These notes report only estimates from a machine-learned model of what the named methods would give, not calculations or measurements. Some random noise has been added.

Surrogate r2SCAN | the Cu(111)/ilmenite-type ZnTiO3(0001) junction incorporating 1.1e15 N atoms per square centimetre (remark: not checked against measurements) | relaxed separation work (lower of the values for leaving the impurity on the film or on the substrate) | about 0.1 J/m²
For an interface holding 5.9 atoms/nm² of Cl between Cu(111) and B-ended ReB2(0001) (rhenium diboride structure) (remark: not checked against measurements), the relaxed film-substrate work of separation expected from surrogate r2SCAN is 0.2 J/m².
Applied to the Os(0001)-on-B-ended aluminium diboride-type ScB2(0001) interface carrying N at a coverage of 3/4 ML (remark: this method has passed no lab check, and failed one on pairs that react), surrogate r2SCAN+rVV10 gives the relaxed work of separation as 1.7 J/m².
Checked the surrogate r2SCAN interfacial work of separation for rhombohedral MoB2-type MoB2(10-14) covered first with O at 12.0 atoms per nm² and then with Mg(0001) (remark: not checked against measurements) and got about 0.51 J/m2.
The surrogate r2SCAN+rVV10 functional places the relaxed work of separation (cost per unit area of detaching the film, with the impurity on the more favourable face) for La(111)/anti-rutile-type Ti2N(101) with Zr at a dose of 8.8e14 cm^-2 between film and substrate (remark: this method has passed no lab check, and failed one on pairs that react) at 2.4 J/m².
Q: What is the surrogate r2SCAN relaxed film-substrate work of separation for Os(0001) in contact with Pd2Si(11-21) (Fe2P structure) across an interface containing 0.12 ML of Cl (remark: not checked against measurements)? A: about 2.01 J/m2.
The surrogate r2SCAN+rVV10 work of adhesion (energy per area to part the interface into relaxed surfaces, leaving the impurity where the energy is lower) for the Al(111)/MgF2(110) (rutile structure) junction incorporating 11.4 O atoms per square nanometre (remark: this method failed a lab check: a work of adhesion's change between two substrates) is 0.8 J/m2.
In this work, the relaxed separation work for the La(111)/TaB(111) (CrB structure) interface with 11.8 atoms of N per square nanometre (remark: not checked against measurements) at the surrogate r2SCAN level is 2.5 J/m².
Evaluating the work of separation for Sn(100) bonded to CoSi2(111) (fluorite structure) with F at an areal density of 9.8 nm^-2 in between (remark: not checked against measurements) with surrogate r2SCAN gives 0.0 J/m2.
The surrogate r2SCAN relaxed work of separation (impurity left on the energetically preferred surface) for the Pd(001)/rutile-type SnO2(101) boundary decorated with 8.6e14 atoms/cm² of H (remark: not checked against measurements) is 1.1 J/m2.
In this work, the work of separation for Co(0001) in contact with quartz-type SiO2(0001) across an interface containing 4.9e14 atoms/cm² of F (remark: this method failed a lab check: a work of adhesion's change between two substrates) at the surrogate r2SCAN+rVV10 level is about 0.4 J/m2.
The surrogate r2SCAN value of the impurity-modified work of separation for the Co(0001)-on-N-ended MoN(11-20) (δ-MoN structure) interface carrying O at 12.5 atoms per nm² (remark: not checked against measurements) is 0.15 J/m².
Surrogate r2SCAN puts the relaxed separation work (lower of the values for leaving the impurity on the film or on the substrate) for CuZn(110)/Mg-ended cubic perovskite-type KMgF3(001) with 2.1 atoms of C per square nanometre between film and substrate (remark: not checked against measurements) at 0.4 J/m².
The surrogate r2SCAN+rVV10 result for the relaxed separation work (lower of the values for leaving the impurity on the film or on the substrate) of a film of AgMg(110) on baddeleyite-type ZrO2(111) with 1.2e15 F atoms per square centimetre at the interface (remark: this method failed a lab check: a work of adhesion's change between two substrates) is 1.4 J/m².
Surrogate r2SCAN+rVV10 work of separation for the Os(0001)/TiO2(100) (rutile structure) interface with 5.9 B atoms per square nanometre (remark: this method failed a lab check: a work of adhesion's change between two substrates): 1.9 J/m².
In the surrogate r2SCAN description of the Ir(111)/fluorite-type CeO2(111) junction incorporating 9.0 B atoms per square nanometre (remark: not checked against measurements), the relaxed work of adhesion is about 3.1 J/m2.
What does surrogate r2SCAN give for the relaxed adhesion energy (work per area to split the interface, minimized over which surface keeps the impurity) of Au(111) bonded to X2 oxyorthosilicate-type Y2SiO5(-111) with a sheet density of 2.6e14 N atoms per cm² in between (remark: not checked against measurements)? about 0.5 J/m2.
